Surrogate-model predictions

formula & method & interfacial work of separation [J/m2] \\
\hline
Fm-3m SrSe(100) on R-3m KLaS2(10-14) & ML-predicted r2SCAN+rVV10 & 0.94 \\
AlInAs$_2$(112) [P$\bar{4}$m2] [zincblende (110)]/LaCuOSe(102) [P4/nmm] stack & ML-predicted r2SCAN+rVV10 & 0.86 \\
I4/mmm In(001) on P63/mmc Co(10-11) & ML-predicted r2SCAN+rVV10 & 2.37 \\
Im-3m V(110) on P6222 TaGe2(10-11) & ML-predicted r2SCAN+rVV10 & 3.94 \\